Output of a DFT surrogate for known or invented materials

[ML-DD-r²SCANH with spin-orbit coupling] PdTiSi2O8 (Cmmm, no. 65): difference between the lowest direct and fundamental band gaps (E_dir − E_g) in DD-r2SCANH = 0.01 eV
[ML-DD-r²SCANH] Si6N16 (P63/m, no. 176): difference between the lowest direct and fundamental band gaps (E_dir − E_g) in DD-r2SCANH = 0.06 eV
[ML-DD-r²SCANH with spin-orbit coupling] SrSi2SO7 (Fm-3m, no. 225): difference between the lowest direct and fundamental band gaps (E_dir − E_g) in DD-r2SCANH = 0.04 eV
[ML-DD-r²SCANH with spin-orbit coupling] Ag2Al2TeSe3 (P-31c, no. 163): difference between the lowest direct and fundamental band gaps (E_dir − E_g) in DD-r2SCANH = 0.00 eV
[ML-DD-r²SCANH with spin-orbit coupling] Ba2ZrSiO6 (C2, no. 5): difference between the lowest direct and fundamental band gaps (E_dir − E_g) in DD-r2SCANH = 0.03 eV
[ML-DD-r²SCANH with spin-orbit coupling] Mg4Ta2O9 (P-3c1, no. 165): difference between the lowest direct and fundamental band gaps (E_dir − E_g) in DD-r2SCANH = 0.03 eV
[ML-DD-r²SCANH with spin-orbit coupling] CsIn2AsS2 (Cm, no. 8): difference between the lowest direct and fundamental band gaps (E_dir − E_g) in DD-r2SCANH = 0.01 eV
[ML-DD-r²SCANH with spin-orbit coupling] GaRhF4 (Cc): difference between the lowest direct and fundamental band gaps (E_dir − E_g) in DD-r2SCANH = 0.07 eV
[ML-DD-r²SCANH] NbO(AsO4) (P212121): difference between the lowest direct and fundamental band gaps (E_dir − E_g) in DD-r2SCANH = 0.01 eV
[ML-DD-r²SCANH with spin-orbit coupling] K2WO3 (P21/c, no. 14): difference between the lowest direct and fundamental band gaps (E_dir − E_g) in DD-r2SCANH = 0.03 eV
[ML-DD-r²SCANH with spin-orbit coupling] BaSn2O5 (Pbam, no. 55): difference between the lowest direct and fundamental band gaps (E_dir − E_g) in DD-r2SCANH = 0.02 eV
[ML-DD-r²SCANH with spin-orbit coupling] PbZrS3 (Pnma, no. 62): difference between the lowest direct and fundamental band gaps (E_dir − E_g) in DD-r2SCANH = 0.02 eV
[ML-DD-r²SCANH with spin-orbit coupling] RbCuO2 (Cmcm, no. 63): difference between the lowest direct and fundamental band gaps (E_dir − E_g) in DD-r2SCANH = 0.36 eV
[ML-DD-r²SCANH with spin-orbit coupling] NaLaSiSe4 (P2, no. 3): difference between the lowest direct and fundamental band gaps (E_dir − E_g) in DD-r2SCANH = 0.15 eV
[ML-DD-r²SCANH with spin-orbit coupling] Si2S5 (C2/m, no. 12): difference between the lowest direct and fundamental band gaps (E_dir − E_g) in DD-r2SCANH = 0.17 eV
[ML-DD-r²SCANH with spin-orbit coupling] RbAgTiBr6 (P321, no. 150): difference between the lowest direct and fundamental band gaps (E_dir − E_g) in DD-r2SCANH = 0.01 eV
[ML-DD-r²SCANH with spin-orbit coupling] Na6Al7Cr2In5Te6Se18 (P-1): difference between the lowest direct and fundamental band gaps (E_dir − E_g) in DD-r2SCANH = 0.04 eV
[ML-DD-r²SCANH with spin-orbit coupling] CsBiW2O8 (C2/c): difference between the lowest direct and fundamental band gaps (E_dir − E_g) in DD-r2SCANH = 0.08 eV
[ML-DD-r²SCANH with spin-orbit coupling] LiAgTiF6 (P-31c): difference between the lowest direct and fundamental band gaps (E_dir − E_g) in DD-r2SCANH = 0.01 eV
[ML-DD-r²SCANH with spin-orbit coupling] PbBi2Ta2O9 (Cmcm): difference between the lowest direct and fundamental band gaps (E_dir − E_g) in DD-r2SCANH = 0.34 eV
[ML-DD-r²SCANH with spin-orbit coupling] Ba5SrGa5AsSe10S (Cm, no. 8): difference between the lowest direct and fundamental band gaps (E_dir − E_g) in DD-r2SCANH = 0.04 eV
[ML-DD-r²SCANH with spin-orbit coupling] ClMo3Ru3Se8 (R3, no. 146): difference between the lowest direct and fundamental band gaps (E_dir − E_g) in DD-r2SCANH = 0.05 eV
[ML-DD-r²SCANH with spin-orbit coupling] Ra2Zn3H10 (C2/m, no. 12): difference between the lowest direct and fundamental band gaps (E_dir − E_g) in DD-r2SCANH = 0.22 eV
[ML-DD-r²SCANH with spin-orbit coupling] C12H21NO (C2, no. 5): difference between the lowest direct and fundamental band gaps (E_dir − E_g) in DD-r2SCANH = 0.05 eV
[ML-DD-r²SCANH with spin-orbit coupling] Ca2ZrSiO6 (Fm-3m, no. 225): difference between the lowest direct and fundamental band gaps (E_dir − E_g) in DD-r2SCANH = 0.05 eV
[ML-DD-r²SCANH] Er2HfS5 (Pnma, no. 62) (remark: 4f levels left out): difference between the lowest direct and fundamental band gaps (E_dir − E_g) in DD-r2SCANH = 0.01 eV
[ML-DD-r²SCANH with spin-orbit coupling] Ca2Hg3H10 (C2/m, no. 12): difference between the lowest direct and fundamental band gaps (E_dir − E_g) in DD-r2SCANH = 0.26 eV
[ML-DD-r²SCANH with spin-orbit coupling] mercury(II) oxide (F-43m, no. 216): difference between the lowest direct and fundamental band gaps (E_dir − E_g) in DD-r2SCANH = 0.03 eV
[ML-DD-r²SCANH with spin-orbit coupling] yttrium metaphosphate (C2/c, no. 15): difference between the lowest direct and fundamental band gaps (E_dir − E_g) in DD-r2SCANH = 0.03 eV
[ML-DD-r²SCANH with spin-orbit coupling] NaLuSe2O8 (I-4, no. 82): difference between the lowest direct and fundamental band gaps (E_dir − E_g) in DD-r2SCANH = 0.03 eV
[ML-DD-r²SCANH with spin-orbit coupling] MgCdSe2O8 (C2/c, no. 15): difference between the lowest direct and fundamental band gaps (E_dir − E_g) in DD-r2SCANH = 0.03 eV
[ML-DD-r²SCANH with spin-orbit coupling] AgAl3Sb2Se2 (P-4m2, no. 115): difference between the lowest direct and fundamental band gaps (E_dir − E_g) in DD-r2SCANH = 0.00 eV